These notes report only estimates from a machine-learned model of what the named methods would give, not calculations or measurements. Some random noise has been added.

As for a film of cadmium(0001) on calcium oxide (110) with a sheet density of 8.0e14 oxygen atoms per cm² at the interface (remark: this method failed a lab check: a work of adhesion's change between two substrates), the relaxed adhesion energy (work per area to split the interface, minimized over which surface keeps the impurity) with estimated r2SCAN+rVV10 comes out at 1.5 J/m2.
Our estimated r2SCAN meta-GGA estimate of the relaxed separation work for the copper(111)/α-cristobalite-structured silica(101) boundary decorated with chlorine at a dose of 9.8e14 cm^-2 (remark: not checked against measurements) is 0.05 J/m2.
The work of separation (relaxed, with the impurity staying on whichever surface gives the lower energy) for a layer of indium(101) on a substrate of lithium fluoride (110) with manganese at a coverage of 0.93 ML sandwiched between them (remark: not checked against measurements), according to estimated r2SCAN meta-GGA, is 0.5 J/m2.
Result for an interface holding boron at 13.3 atoms per nm² between indium(101) and Al-terminated Ta₂AlC(0001) (remark: not checked against measurements), estimated r2SCAN meta-GGA level, work of separation (relaxed, with the impurity staying on whichever surface gives the lower energy): 0.82 J/m2.
The value we adopt for the estimated r2SCAN+rVV10 interfacial work of separation (both surfaces relaxed, impurity retained by the one that binds it more strongly) of platinum(111) on Pt-terminated PtCoO₂(0001) with 6.3e14 atoms/cm² of sulfur where the two meet (remark: this method has passed no lab check, and failed one on pairs that react) is 1.7 J/m2.
We report the estimated r2SCAN+rVV10 relaxed separation energy per unit area for titanium aluminide (101) on Hf-terminated strontium hafnate (101) with zirconium impurities at 6.8e14 cm⁻² trapped beneath the film (remark: this method failed a lab check: a work of adhesion's change between two substrates) as 2.0 J/m2.
